Approximate values from a learned model.

When rhombohedral F$_{12}$MgSrZr$_{2}$ (R$\bar{3}$m, #166) is calculated with ML-r2SCAN shifted to the HSE06 gap, the estimated onset above band gap is 0.123 eV. We ran ML-r2SCAN shifted to the HSE06 gap+SOC on RaEuPo2 (R-3m) and found that its estimated onset above band gap is 0.078 eV. We ran ML-r2SCAN+U shifted to the HSE06 gap on rhombohedral CoMg$_{15}$O$_{16}$ (R$\bar{3}$m, #166) and found that its estimated onset above band gap is 1.310 eV. When triclinic C$_{22}$H$_{32}$N$_{8}$O$_{10}$PtS$_{4}$ (P$\bar{1}$, #2) is calculated with ML-r2SCAN+rVV10 shifted to the HSE06 gap, the estimated onset above band gap is 0.061 eV. We ran ML-r2SCAN+rVV10 shifted to the HSE06 gap on monoclinic Ag$_{2}$B$_{5}$Ge$_{2}$H$_{10}$N$_{4}$ (P2/c, #13) and found that its estimated onset above band gap is 0.204 eV. We ran ML-r2SCAN+rVV10 shifted to the HSE06 gap on triclinic C$_{5}$H$_{16}$Cl$_{2}$MgO$_{9}$P$_{2}$ (P$\bar{1}$, #2) and found that its estimated onset above band gap is 0.099 eV. We ran ML-r2SCAN+rVV10 shifted to the HSE06 gap on tetragonal Br$_{6}$MoPd (I4$_{1}$/acd, #142) and found that its estimated onset above band gap is 0.095 eV. We ran ML-r2SCAN shifted to the HSE06 gap on rhombohedral Cr$_{3}$HfSe$_{8}$Sm (R3m, #160) (remark: 4f levels left out) and found that its estimated onset above band gap is 0.285 eV. We ran ML-r2SCAN+rVV10 shifted to the HSE06 gap on monoclinic CsLa$_{5}$S$_{8}$ (C2/m, #12) and found that its estimated onset above band gap is 0.236 eV. We ran ML-r2SCAN+rVV10 shifted to the HSE06 gap on orthorhombic Cs$_{4}$Mg$_{3}$MnSc$_{4}$Te$_{12}$ (Cmcm, #63) and found that its estimated onset above band gap is 0.251 eV. When triclinic Br$_{6}$Cl$_{24}$NSc$_{14}$Tl$_{3}$ (P$\bar{1}$, #2) is calculated with ML-r2SCAN shifted to the HSE06 gap, the estimated onset above band gap is 0.061 eV. When orthorhombic CaCuDy$_{2}$O$_{5}$ (Pnma, #62) is calculated with ML-r2SCAN shifted to the HSE06 gap (remark: 4f levels left out), the estimated onset above band gap is 0.052 eV. When triclinic Br$_{5}$MnNaSr (P1, #1) is calculated with ML-r2SCAN+U+rVV10 shifted to the HSE06 gap, the estimated onset above band gap is 0.178 eV. When triclinic C$_{17}$H$_{13}$BrO$_{2}$S (P$\bar{1}$, #2) is calculated with ML-r2SCAN+rVV10 shifted to the HSE06 gap, the estimated onset above band gap is 0.052 eV. When orthorhombic As$_{2}$Br$_{16}$C$_{6}$Cl$_{4}$Mn (Cmcm, #63) is calculated with ML-r2SCAN+rVV10 shifted to the HSE06 gap, the estimated onset above band gap is 0.244 eV. When monoclinic LaO$_{6}$Ra$_{2}$Sb (C2/m, #12) is calculated with ML-r2SCAN shifted to the HSE06 gap, the estimated onset above band gap is 0.511 eV. We ran ML-r2SCAN shifted to the HSE06 gap on triclinic GdO$_{4}$Sb (P$\bar{1}$, #2) and found that its estimated onset above band gap is 0.286 eV. We ran ML-r2SCAN+U shifted to the HSE06 gap on Sr4GdTaCr5Co4O27 (C2/m) and found that its estimated onset above band gap is 0.100 eV. We ran ML-r2SCAN+rVV10 shifted to the HSE06 gap on monoclinic P$_{2}$PdS$_{6}$ (C2, #5) and found that its estimated onset above band gap is 0.181 eV. We ran ML-r2SCAN+rVV10 shifted to the HSE06 gap on monoclinic Al$_{6}$As$_{3}$Li$_{2}$NaS$_{6}$ (P2$_{1}$/m, #11) and found that its estimated onset above band gap is 0.834 eV. When rhombohedral BaCaClP (R3m, #160) is calculated with ML-r2SCAN+rVV10 shifted to the HSE06 gap, the estimated onset above band gap is 0.105 eV. We ran ML-r2SCAN shifted to the HSE06 gap on triclinic Ba$_{3}$Ga$_{2}$O$_{16}$P$_{4}$ (P$\bar{1}$, #2) and found that its estimated onset above band gap is 0.793 eV. We ran ML-r2SCAN+U shifted to the HSE06 gap on triclinic Co$_{7}$O$_{24}$P$_{6}$Si$_{4}$ (P$\bar{1}$, #2) and found that its estimated onset above band gap is 0.211 eV. When monoclinic K$_{2}$PbS$_{4}$Th (P2/m, #10) is calculated with ML-r2SCAN+rVV10 shifted to the HSE06 gap, the estimated onset above band gap is 0.728 eV. When RbCdF3 (Pnma) is calculated with ML-r2SCAN shifted to the HSE06 gap, the estimated onset above band gap is 1.109 eV. We ran ML-r2SCAN+U shifted to the HSE06 gap on monoclinic Cr$_{3}$O$_{8}$Rb (C2/m, #12) and found that its estimated onset above band gap is 0.093 eV. When trigonal AgF$_{18}$Hg$_{2}$P$_{3}$ (P$\bar{3}$m1, #164) is calculated with ML-r2SCAN shifted to the HSE06 gap, the estimated onset above band gap is 0.536 eV. When K2AgCuF8 (P-1) is calculated with ML-r2SCAN shifted to the HSE06 gap, the estimated onset above band gap is 0.142 eV. When monoclinic At$_{3}$Cl$_{9}$Li$_{2}$Np$_{2}$ (C2, #5) is calculated with ML-r2SCAN+rVV10 shifted to the HSE06 gap, the estimated onset above band gap is 0.056 eV. We ran ML-r2SCAN+rVV10 shifted to the HSE06 gap on tetragonal Cl$_{5}$FFr$_{2}$Os (I4mm, #107) and found that its estimated onset above band gap is 0.847 eV. When rhombohedral B$_{2}$BaKO$_{6}$Sc (R$\bar{3}$, #148) is calculated with ML-r2SCAN shifted to the HSE06 gap, the estimated onset above band gap is 0.656 eV. When hexagonal K$_{6}$MnSe$_{4}$ (P6$_{3}$mc, #186) is calculated with ML-r2SCAN+rVV10 shifted to the HSE06 gap, the estimated onset above band gap is 0.107 eV.